Estimated by a model fitted to DFT

ML-HSE06 predicts that W on In's site next to interstitial Co in c-In2O3 has a binding energy (Fermi level at mid-gap) of -1.92 eV.
ML-estimated HSE06 predicts that a complex of a F_i interstitial and an O_i interstitial in zinc-blende SiGe (an ordered alloy) has a neutral binding energy of 0.48 eV.
ML-predicted HSE06 predicts that Y on Sn's site next to interstitial C in α-SnO has a binding energy (positive if they attract) (Fermi level at the valence band's top) of -0.18 eV.
surrogate HSE06 gives Ge in place of one Ga atom paired with W at a Ga site in wurtzite GaN an energy lowering upon pairing, Ge_Ga(+1) + W_Ga(+3) → Ge_Ga–W_Ga(+4) of -1.45 eV.
estimated HSE06 gives B at a site normally held by Zn and the Se-on-O substitution side by side in wurtzite ZnO an energy lowering upon pairing, B_Zn(+1) + Se_O(0) → B_Zn–Se_O(+1) of 0.56 eV.
estimated HSE06 gives a single Sc atom replacing Al with W at a site normally held by Al as its nearest neighbour in θ-Al2O3 an association energy for Sc_Al(0) + W_Al(+1) → Sc_Al–W_Al(+1) of 0.06 eV.
ML-predicted HSE06 gives the Mg_Sn-Fe_i pair in rutile SnO2 a binding energy (positive if they attract) (between neutral defects) of 5.2 eV.
ML-predicted HSE06 predicts that a Pd atom occupying a Si site beside a N_Si substitution in diamond cubic Si in Fd-3m has a binding energy (Fermi level at mid-gap) of 1.55 eV.
ML-HSE06 gives interstitial Be and a single Mg atom replacing Ga on neighbouring sites in zinc-blende GaAs in F-43m a fixed-charge binding energy for Mg_Ga(-1) + Be_i(+2) → Mg_Ga–Be_i(+1) of 0.9 eV.
surrogate HSE06 predicts that a phosphorus atom occupying a selenium site beside a Mg_W substitution in 2H-WSe2 in P63/mmc has an energy lowering upon pairing, Mg_W(-2) + P_Se(-1) → Mg_W–P_Se(-3) of -0.86 eV.
surrogate HSE06 predicts that the Si-on-Ga substitution in the first coordination shell of one K atom in an interstitial position in β-Ga2O3 has a binding energy (positive if they attract) (Si_Ga(+1) + K_i(+1) → Si_Ga–K_i(+2)) of -0.36 eV.
surrogate HSE06 predicts that the nearest-neighbour configuration of a single Si vacancy and substitutional Re on the C site in 4H-SiC has a binding energy of the pair in charge state 0 of 5.83 eV.
estimated HSE06 predicts that Li on Hf's site next to a vacancy of Hf in monoclinic HfO2 has a binding energy of the pair in charge state 0 of 1.35 eV.
estimated HSE06 gives the 1NN complex of Ca on the Hf sublattice with a single Be atom replacing Hf in HfZrO4 in Pc (an ordered alloy) a binding energy (Fermi level at mid-gap) of -0.27 eV.
estimated HSE06 gives a nearest-neighbor pair of tin at a zirconium site and a cadmium atom occupying a zirconium site in monoclinic ZrO2 a binding energy for Cd_Zr(+1) + Sn_Zr(0) → Cd_Zr–Sn_Zr(+1) of 0.31 eV.
surrogate HSE06 gives the Na_Si-Cr_i pair in beta-Si3N4 in P63/m an equilibrium binding energy at the conduction band's bottom of -0.11 eV.
ML-estimated HSE06 predicts that P on Sc's site next to Ti on Sc's site in cubic Sc2O3 in Ia-3 has a reaction energy gain for P_Sc(-2) + Ti_Sc(0) → P_Sc–Ti_Sc(-2) of 0.68 eV.
ML-predicted HSE06 predicts that the W_Zn substitutional defect and substitutional F on the O site side by side in InGaZnO4 in P2/m (an ordered alloy) has a pair binding energy at total charge +5 of -1.35 eV.
estimated HSE06 gives the O vacancy immediately neighbouring O substituting for N in orthorhombic Si2N2O a stabilization energy of the pair in O_N(+1) + v_O(+2) → O_N–v_O(+3) of -1.28 eV.
ML-predicted HSE06 predicts that a nearest-neighbor pair of a Mg_O substitution and Al substituting for Mg in periclase (MgO) has a binding energy when E_F lies at the valence band's top of -1.01 eV.
ML-HSE06 gives the O vacancy in the first coordination shell of W occupying one La site in hexagonal La2O3 an energy gain upon W_La(0) + v_O(0) → W_La–v_O(0) of 0.74 eV.
surrogate HSE06 gives a nearest-neighbor pair of tantalum substituting for molybdenum and a niobium atom occupying a molybdenum site in bulk 2H-MoS2 a E_B (neutral) of -0.22 eV.
estimated HSE06 predicts that the Sn_Ge substitutional defect adjacent to Si occupying one O site in rutile GeO2 has a fixed-charge binding energy (q = +2) of 0.45 eV.
ML-HSE06 predicts that the Ca_La-Ti_Al complex in rhombohedral LaAlO3 in R-3c has a complex binding energy, Ca_La(0) + Ti_Al(+1) → Ca_La–Ti_Al(+1) of 0.1 eV.